{"formula": "tetragonal Li3InO3", "sg": "P42/mnm", "xc": "ML-HSE06", "electronic dielectric constant": 3.19}
{"formula": "cubic IrAsS", "sg": "P213", "case": "(201) slab", "xc": "ML-r²SCAN", "surface energy per unit area [J m⁻²]": 1.85}
{"formula": "monoclinic Cs3VMo2(SO4)6", "sg": "C2/m", "xc": "ML-HSE06", "electronic dielectric constant": 2.62}
{"formula": "MgCu2–3C-SiC (110) interface", "xc": "ML-r²SCAN", "interfacial energy σ [J m⁻²]": 2.16}